Estimated by a model fitted to DFT

1. hexagonal zinc oxide (10-10)/cubic tin telluride (100) junction: estimated r²SCAN+rVV10 ideal work of separation (W_sep) 0.82 J m⁻²
2. tetragonal nickel fluoride (100)/rhombohedral NaRhO2(10-14) junction: estimated r²SCAN+rVV10 ideal work of separation (W_sep) 0.97 J m⁻²
3. cubic calcium(111)/hexagonal CaAgP(0001) junction: estimated r²SCAN+rVV10 (remark: this method failed a lab check: work of separation) ideal work of separation (W_sep) 1 J m⁻²
4. Pm-3m SmRh(110) on P63/mmc BaAgP(0001): estimated r²SCAN+rVV10 (remark: this method failed a lab check: work of separation) ideal work of separation (W_sep) 1.04 J m⁻²